Approximate values: calculated results with some random noise added.

Based on approximate DFT-HSE06, the energy at the top of the highest solute-atom jump for v_O-mediated F_O diffusion in SnO2 (P42/mnm, #136, rutile, singly positive) (remark: The lowest form has the vacancy as far from the guest as the definition allows, so they may repel, and be kept together only by the definition; In r2SCAN, at the highest saddle, a mostly filled level lies 0.13 eV above the host's conduction edge, so with that method's gap the defect may not hold this charge there) is estimated at 1.9 eV.
This section concerns v_O-mediated S_O diffusion in Al2O3 (C2/m, #12, θ-phase, doubly positive), whose energy at the top of the highest solute-atom jump in approximate DFT-HSE06 is about 1.1 eV.
If approximate DFT-r2SCAN is used for Sb migration by the vacancy mechanism in SiC (F-43m, 3C, on Si's site, paired with a vacancy of Si, charge +1, unpaired electrons: 2), the resulting energy at the top of the highest solute-atom jump is about 4.5 eV.
The approximate DFT-r2SCAN prediction for the energy at the top of the highest solute-atom jump of v_Ti-mediated W_Ti diffusion in TiO2 (P42/mnm, #136, rutile, doubly negative) is 2.55 eV.
Estimated energy at the top of the highest solute-atom jump for v_C-mediated N_C diffusion in C (Fd-3m, #227, diamond-cubic, net charge 0, unpaired electrons: 1) (approximate DFT-HSE06): 5.02 eV.
Question: For O migration by the vacancy mechanism in SiC (P63mc, 4H, on Si's site, paired with a vacancy of Si, charge 0, unpaired electrons: 2) (remark: In r2SCAN the search met a form with two or more host atoms on other elements' sites, 5.6 eV under the path's top; The r2SCAN search in 96 sites also met a path whose top is at only about 6.6 eV; If the spin changes on the way, to 0 unpaired electrons, the barrier in r2SCAN could be as low as 5.44 eV; If the spin changes on the way, to 0 unpaired electrons, the barrier in HSE06 could be as low as 5.82 eV, or lower if opposite spins part; In r2SCAN, in the smaller cell, this record's own spin lies at only 6.23 eV at the highest saddle of the path with 0 unpaired electrons), what is the energy at the top of the highest solute-atom jump in approximate DFT-r2SCAN? Answer: 7.65 eV.
The approximate DFT-r2SCAN prediction for the energy at the top of the highest solute-atom jump of v_Y-mediated Ca_Y diffusion in YOF (R-3m, #166, rhombohedral, net charge -4) (remark: The guest and the vacancy have formal charges of one sign, so they may repel, and be kept together only by the definition) is 2.5 eV.
